Neural-network predictions for materials that may not exist

Se0.75As0.15Ga0.1 glass by an ML model of a learned potential => ρ_mass 4.3 g/cm^3
S0.47Si0.29Ga0.24 glass by an ML model of a learned potential => ρ_mass 2.8 g/cm^3
silicon aluminum scandium oxynitride glass (Al/(Si+Al+Sc) = 0.19, Sc/(Si+Al+Sc) = 0.09, N/(N+O) = 0.14) by an ML model of a learned potential => ρ_mass 2.5 g/cm^3
Te0.28As0.24S0.19Ga0.15Si0.14 glass by an ML model of a learned potential => ρ_mass 4.2 g/cm^3
Al0.51Si0.43Sc0.06O1.71 glass by an ML model of a learned potential => ρ_mass 2.6 g/cm^3
Si0.84Al0.16O1.92 glass by an ML model of a learned potential => ρ_mass 2.2 g/cm^3
Se0.53Te0.24As0.23 glass by an ML model of a learned potential => ρ_mass 4.7 g/cm^3
S0.83Ge0.1W0.07 glass by an ML model of a learned potential => ρ_mass 2.4 g/cm^3